Surrogate-model predictions for real and hypothetical materials:

1. YAgTeO (#4): ML-r²SCAN+rVV10 hole DOS effective mass 1.30 mₑ
2. MgSi3Pd4Rh3 (P4/mmm): ML-r2SCAN −Re(ε)/Im(ε) at a wavelength of 633 nm 0.08
3. Sr2SbN3 (#29): ML-r²SCAN shifted to the HSE06 gap refractive index at 589 nm for light polarized along c 2.41
4. HfTaSi2P2 (#206): ML-r2SCAN L* (CIELAB colour) 73.5
5. Co4Hf3O12 (#2): ML-r2SCAN ionic part of the relative permittivity 12.2
6. Bi2HgS4 (#62): ML-r²SCAN shifted to the HSE06 gap estimated absorption edge offset above Eg 0.267 eV
7. Ag3Mg2SbO6 (#151): ML-r2SCAN optical index n 2.22
8. (130) Fe2GeO5 surface (#44), from the bulk band edges: ML-HSE06 electron affinity 4.46 eV
9. CaInWAuS6 (C2/m): ML-r²SCAN shifted to the HSE06 gap refractive index at 589 nm for light polarized along c 2.95
10. YFeSi2O7 (#14): ML-r²SCAN+U shifted to the HSE06 gap refractive index extrapolated to infinite wavelength 1.82
11. RbNaS (#62), interstitial hydrogen atom, in the growth regime where the defect forms most readily: ML-r²SCAN+rVV10 with HSE06 band edges (remark: further charges may be stable) defect formation energy of the 0 charge state for EF at the valence band edge 2.16 eV
12. BaY4Zn5 (P4/mmm): ML-r2SCAN minimum Drude plasma frequency over polarization directions 2.14 eV